Approximate values from a learned model for known or invented materials:

With ML-r²SCAN, we obtain for Al3V5Hg2 in Cm a predicted band gap of 0.00 eV. Calculations on hexagonal GdInO<sub>3</sub>(10-10) deposited on cubic MgO(100) with ML-r2SCAN+rVV10 with HSE06 band edges (remark: 4f levels left out) yield a valence offset (film less substrate) of 0.02 eV. Calculations on Ba7S10 in R32 with ML-HSE06+D3 yield a predicted band gap of 2.79 eV. Calculations on a β-Ga<sub>0.5</sub>Al<sub>1.5</sub>O<sub>3</sub>/β-AlGa<sub>0.75</sub>In<sub>0.25</sub>O<sub>3</sub> heterostructure grown on β-Ga<sub>2</sub>O<sub>3</sub>(001) with an ML model of a dielectric-dependent hybrid+SOC (remark: this method failed a lab check) yield a hole barrier from the first layer into the second of -0.14 eV. Calculations on Cu2Th3S7 in P1 with ML-r²SCAN yield a shear modulus of 34.0 GPa. With ML-r²SCAN, we obtain for the NbIr/AlN(0001) interface an interface energy of 2.13 J/m². With ML-r2SCAN+U, we obtain for TlFe<sub>2</sub>NaO<sub>6</sub> in P1, #1 an energy of formation of -1.30 eV/atom. Calculations on migration of the Mg vacancy in Mg<sub>2</sub>SiO<sub>4</sub> in Pnma, #62 (ion charge: 2, path: the easiest) with ML-HSE06 on a learned potential's paths yield a migration barrier of 0.79 eV. Calculations on the (100) surface of VRuSb in F-43m (from the bulk band edges) with ML-r²SCAN yield an ionization energy of 4.21 eV. Calculations on a (11-20) slab of Be<sub>32</sub>NiTe<sub>32</sub> in R3m, #160 with ML-r²SCAN yield an ionization energy of 5.01 eV. With ML-r2SCAN+rVV10, we obtain for a-TiO<sub>2</sub>-ZrO<sub>2</sub>-La<sub>2</sub>O<sub>3</sub> (molar ratio 46.2:44:9.9) (remark: a learned potential made the glass) a formation energy of -3.57 eV/atom. Calculations on BiAsS3 in Cmc21 with ML-r²SCAN yield an electronic permittivity by r2SCAN of 12.6.